Estimated by a model fitted to DFT

With surrogate r2SCAN meta-GGA, we obtain for gallium hopping between interstitial positions in silicon (q=0) a migration barrier of 1.12 eV.
Calculations on an antimony dopant on a hafnium site neighboring a tungsten dopant on a hafnium site in HZO (space group Pc, monoclinic) (modeled as an ordered alloy) with ML-estimated HSE06 hybrid DFT (remark: shallow levels aren't counted) yield a transition level above valence band (+1/-1) of 3.93 eV.
With ML-estimated HSE06 hybrid DFT, we obtain for an aluminum dopant on a tin site neighboring an arsenic dopant on a tin site in rutile stannic oxide (space group P42/mnm, tetragonal) (remark: shallow levels aren't counted) a transition level above valence band (+2/+1) of 0.05 eV.
Calculations on a silver dopant on an aluminum site neighboring a lanthanum dopant on an aluminum site in aluminum arsenide with surrogate HSE06 hybrid DFT (remark: shallow levels aren't counted) yield a transition level below conduction band (-1/-2) of 0.93 eV.
With estimated HSE06 hybrid DFT, we obtain for vacancy-mediated manganese diffusion on the indium sublattice in indium(III) phosphide (q=-3) a migration barrier of 1.87 eV.
Calculations on Ca on Al's site next to Sb on Al's site in α-Al2O3 (space group R-3c) with ML-estimated HSE06 hybrid DFT yield a binding energy (positive if they attract) (Fermi level at the conduction band's bottom) of -0.38 eV.
Calculations on antisite carbon on the silicon sublattice neighboring a platinum dopant on a carbon site in 4H-silicon carbide with ML-HSE06 hybrid DFT yield a binding energy (positive if they attract) (C_Si(0) + Pt_C(+3) → C_Si–Pt_C(+3)) of 2.31 eV.
With surrogate HSE06 hybrid DFT, we obtain for sulfur hopping between interstitial positions in cadmium telluride (q=+2) a migration barrier of 0.77 eV.
With ML-estimated HSE06 hybrid DFT, we obtain for a zirconium dopant on a lanthanum site neighboring chlorine in an interstitial position in rhombohedral LAO (space group R-3c, rhombohedral) (remark: shallow levels aren't counted) a transition level above valence band (+3/+2) of 0.26 eV.
Calculations on a nitrogen dopant on a selenium site neighboring nickel in an interstitial position in 2H-tungsten diselenide with estimated HSE06 hybrid DFT (remark: shallow levels aren't counted) yield a transition level below conduction band (0/-1) of 0.24 eV.
With ML-estimated HSE06 hybrid DFT, we obtain for Be on Zn's site next to a vacancy of Zn in zinc-blende ZnSe (space group F-43m) a binding energy (positive if they attract) (Be_Zn(0) + v_Zn(-2) → Be_Zn–v_Zn(-2)) of 0.06 eV.
Calculations on a beryllium dopant on an aluminum site neighboring a chlorine dopant on a nitrogen site in aluminum nitride with ML-predicted HSE06 hybrid DFT (remark: shallow levels aren't counted) yield a transition level above valence band (+1/-1) of 5.32 eV.
Calculations on boron hopping between interstitial positions in polar orthorhombic hafnia (space group Pca21, orthorhombic) (q=-3) with ML-estimated HSE06 hybrid DFT yield a migration barrier of 1.5 eV.
Calculations on F on O's site next to Te on O's site in ZrSiO4 (space group I41/amd) with estimated HSE06 hybrid DFT (remark: shallow levels aren't counted) yield a transition level above valence band (+4/+3) of 0.27 eV.
With ML-HSE06 hybrid DFT, we obtain for nickel in an interstitial position neighboring oxygen in an interstitial position in cubic zinc sulphide (remark: shallow levels aren't counted) a transition level above valence band (-1/-2) of 2.37 eV.
With estimated HSE06 hybrid DFT, we obtain for a fluorine dopant on an oxygen site neighboring an indium dopant on a zirconium site in monoclinic zirconium dioxide a binding energy (positive if they attract) (F_O(+1) + In_Zr(-1) → F_O–In_Zr(0)) of 0.48 eV.
With ML-estimated HSE06 hybrid DFT, we obtain for Au migration by the interstitial mechanism in ZnTe (space group F-43m) (zinc-blende, charge +1) a migration barrier of 0.38 eV.
With ML-r2SCAN meta-GGA, we obtain for sulfur hopping between interstitial positions in diamond-cubic carbon (space group Fd-3m, cubic) (q=+2) a migration barrier of 2.65 eV.
With ML-HSE06 hybrid DFT, we obtain for a silicon dopant on a gallium site neighboring a titanium dopant on a gallium site in IGZO (space group P2/m, monoclinic) (modeled as an ordered alloy) a binding energy (positive if they attract) (Si_Ga(+1) + Ti_Ga(+1) → Si_Ga–Ti_Ga(+2)) of -0.19 eV.
With ML-estimated HSE06 hybrid DFT, we obtain for a scandium dopant on a silicon site neighboring a zirconium dopant on a silicon site in alpha-quartz silicon dioxide a binding energy (positive if they attract) (Sc_Si(0) + Zr_Si(0) → Sc_Si–Zr_Si(0)) of 0.32 eV.
Calculations on vacancy-mediated lutetium diffusion on the germanium sublattice in germanium (q=-1) with estimated r2SCAN meta-GGA yield a migration barrier of 1.92 eV.
With surrogate HSE06 hybrid DFT, we obtain for a silicon dopant on a copper site neighboring a titanium dopant on a copper site in copper(I) oxide (space group Pn-3m, cubic) (remark: shallow levels aren't counted) a transition level above valence band (+1/0) of 1.22 eV.
Calculations on helium hopping between interstitial positions in bulk 2H-molybdenum disulphide (space group P63/mmc, hexagonal) (q=+2) with ML-r2SCAN meta-GGA yield a migration barrier of 0.85 eV.
Calculations on C on N's site next to interstitial Na in wurtzite GaN (space group P63mc) with ML-estimated HSE06 hybrid DFT yield a binding energy (positive if they attract) (C_N(-1) + Na_i(+1) → C_N–Na_i(0)) of 0.65 eV.
Calculations on vanadium hopping between interstitial positions in ordered zinc blende SiGe (space group F-43m, cubic) (q=0) with ML-estimated r2SCAN meta-GGA yield a migration barrier of 1.41 eV.
With ML-predicted r2SCAN meta-GGA, we obtain for titanium hopping between interstitial positions in zircon-type hafnium orthosilicate (space group I41/amd, tetragonal) (q=+1) a migration barrier of 0.66 eV.
Calculations on vacancy-mediated niobium diffusion on the boron sublattice in zinc blende boron arsenide (space group F-43m, cubic) (q=0) with ML-estimated r2SCAN meta-GGA yield a migration barrier of 3.82 eV.
With ML-r2SCAN meta-GGA, we obtain for vacancy-mediated iron diffusion on the magnesium sublattice in magnesia (q=+1) a migration barrier of 2.82 eV.
With ML-estimated HSE06 hybrid DFT, we obtain for a tungsten dopant on a gallium site neighboring a zinc dopant on a gallium site in monoclinic gallium(III) oxide a binding energy (positive if they attract) (W_Ga(+1) + Zn_Ga(-1) → W_Ga–Zn_Ga(0)) of 0.49 eV.
Calculations on an antimony dopant on a zinc site neighboring a strontium dopant on a zinc site in zinc(II) oxide with estimated HSE06 hybrid DFT yield a binding energy (positive if they attract) (Sb_Zn(+1) + Sr_Zn(0) → Sb_Zn–Sr_Zn(+1)) of 0.05 eV.
With ML-predicted HSE06 hybrid DFT, we obtain for a nitrogen dopant on an oxygen site neighboring a tantalum dopant on a lanthanum site in hexagonal lanthana (remark: shallow levels aren't counted) a transition level above valence band (+3/+1) of 1.89 eV.
Calculations on an aluminum dopant on an yttrium site neighboring a sulfur dopant on an oxygen site in cubic yttria (space group Ia-3, cubic) with surrogate HSE06 hybrid DFT (remark: shallow levels aren't counted) yield a transition level above valence band (0/-1) of 5.47 eV.